Task: estimate the ML-r²SCAN result for non-crystalline Al<sub>0.44</sub>Y<sub>0.33</sub>Si<sub>0.23</sub>O<sub>1.615</sub> (remark: a learned potential made the glass).
Answer: formation energy -3.32 eV/atom

Task: estimate the ML-HSE06+SOC result for InAs<sub>1−x</sub>P<sub>x</sub> (x = 0.5625)/InAs on a (110) InAs substrate (remark: this method failed a lab check).
Answer: electron barrier from the first layer into the second -0.16 eV

Task: estimate the ML-r2SCAN+rVV10 with HSE06 band edges result for ML SnO supported on HfTe<sub>2</sub> (remark: this method failed a lab check).
Answer: electron barrier 2.63 eV

Task: estimate the ML-r2SCAN with HSE06 band edges result for TaRh3 on AlN(0001) (remark: this method failed a lab check).
Answer: electron barrier 3.25 eV